compound, symmetry, theory, electron density-of-states effective mass [m_e]
LaSbO3, R3m, ML-r2SCAN, 1.42
Se10H18F2O3, P21, ML-r2SCAN+rVV10, 3.7
Cs2BaAs9, I-4m2, ML-r2SCAN, 1.18
MgNiInTaO6, R3, ML-r2SCAN, 1.27
TlIBr, I4/mmm, ML-r2SCAN+rVV10, 1.86
C20H14Ir2S4O2, P-1, ML-r2SCAN+rVV10, 4.8
AlSn3I5Cl4, P-3, ML-r2SCAN, 1.10
RaCeO3, Imma, ML-r2SCAN, 40
Mg2Hf3O8, R-3m, ML-r2SCAN, 1.03
NaZnSnPS, R3m, ML-r2SCAN+rVV10, 0.87
AgHC2O2, P-1, ML-r2SCAN, 2.8
C7H3BrO6U, P212121, ML-r2SCAN+rVV10, 31
RbBeSbO4, Pna21, ML-r2SCAN, 0.50
Se2H2, P21/c, ML-r2SCAN+rVV10, 1.45
Mg7V2Cu4Ge9O33, P31m, ML-r2SCAN, 7.6
Sr2CaWN4, Fddd, ML-r2SCAN, 0.94
In6UO12, R-3, ML-r2SCAN, 20.8
AuRu(SO4)2, P-1, ML-r2SCAN, 15.2
Cs2BiMoO4(AsO4), P-1, ML-r2SCAN, 4.7
RbClF, I4/mmm, ML-r2SCAN+rVV10, 3.4
Na4Ni4Sn3PdF20, P1, ML-r2SCAN, 13.2
Si5H6PtN3O9, P1, ML-r2SCAN+rVV10, 11.6
CsYIn2W2O11, P-1, ML-r2SCAN, 3.8
Sr2N2I, C2/c, ML-r2SCAN, 2.9